Neural-network predictions for real and hypothetical materials.

Calculations on ScNbCo2 (space group P4/mmm, no. 123) with ML-DFT (r2SCAN) yield an average imaginary part of the interband relative permittivity (800–2500 nm) of 20.8.
With ML-DFT (r2SCAN), we obtain for Mg3In9AgBi2Au2 (space group Pmm2, no. 25) an average imaginary part of the interband relative permittivity (800–2500 nm) of 73.7.
Calculations on Ru2Pt (space group Im-3, no. 204) with ML-DFT (r2SCAN) yield an average imaginary part of the interband relative permittivity (800–2500 nm) of 93.9.
Calculations on La5Rh5Cu2 (space group C2/m, no. 12) with ML-DFT (r2SCAN) yield an average imaginary part of the interband relative permittivity (800–2500 nm) of 34.3.
With ML-DFT (r2SCAN), we obtain for SrLaHf4Si2 (space group P-6m2, no. 187) an average imaginary part of the interband relative permittivity (800–2500 nm) of 31.5.
With ML-DFT (r2SCAN), we obtain for NbMn2Pt9 (space group P4/mmm, no. 123) an average imaginary part of the interband relative permittivity (800–2500 nm) of 40.1.
Calculations on SrIn3Sn2As2Ir4Rh3 (space group P4/mmm, no. 123) with ML-DFT (r2SCAN) yield an average imaginary part of the interband relative permittivity (800–2500 nm) of 28.1.
Calculations on SrPd2Al9 (space group I41/amd, no. 141) with ML-DFT (r2SCAN) yield an average imaginary part of the interband relative permittivity (800–2500 nm) of 70.7.
With ML-r²SCAN+rVV10, we obtain for Ba5Sr5Al3Ni3Au3 (space group P-4m2, no. 115) an average imaginary part of the interband relative permittivity (800–2500 nm) of 28.4.
With ML-DFT (r2SCAN), we obtain for Ag2Pd4Ga (space group Cmmm, no. 65) an average imaginary part of the interband relative permittivity (800–2500 nm) of 35.2.
Calculations on BaYTaSe3 (space group P2/m) with ML-r²SCAN+rVV10 yield an average imaginary part of the interband relative permittivity (800–2500 nm) of 8.3.
With ML-DFT (r2SCAN), we obtain for ordered Hf0.75Zr0.25Pt3 (space group P4/mmm, no. 123) an average imaginary part of the interband relative permittivity (800–2500 nm) of 11.5.